Machine-learning estimates for real and hypothetical materials

## As4 Fe1 (space group C222_1)
ML-r2SCAN results
elastic constant (C11): 241 GPa